Estimates, from a fitted model

# ML-estimated band gap energy [eV]
Hf$_3$Lu$_4$O$_{12}$ | 5.4
Li$_{0.94}$Ba$_{0.06}$LaW$_2$O$_8$ | 4.3
CrLi$_3$O$_8$V$_2$ | 2.2
KHgBiS3 | 1.8
As$_2$Ba$_4$Eu$_4$O$_{11}$Sb$_4$ | 1.2
CsGe$_3$MnN$_3$ | 1.5
BaY2CdO5 (I4/mcm) | 4.1
Ca(YS2)2 | 3.0